Mn₂YGe₂ [I4/mmm, #139]
functional: ML-r2SCAN meta-GGA
mean phonon frequency: 169 cm^-1

tantalum monoarsenide [P6₃/mmc, #194]
functional: ML-r2SCAN meta-GGA
mean phonon frequency: 176 cm^-1

Co₆Sr₂BaSi₆ [R3̄, #148]
functional: ML-r2SCAN meta-GGA
mean phonon frequency: 234 cm^-1

InMgAgTe₃ [Cm, #8]
functional: ML-r2SCAN+rVV10
mean phonon frequency: 121 cm^-1

Ni₈B₇C [Pnma, #62]
functional: ML-r2SCAN meta-GGA
mean phonon frequency: 394 cm^-1

AgHTeSe [I2₁2₁2₁, #24]
functional: ML-r2SCAN+rVV10
mean phonon frequency: 297 cm^-1

BaSb₄Te₇ [P3̄m1, #164]
functional: ML-r2SCAN+rVV10
mean phonon frequency: 87 cm^-1

ordered BPSe₀.₅S₃.₅ [I4̄, #82]
functional: ML-r2SCAN meta-GGA
mean phonon frequency: 333 cm^-1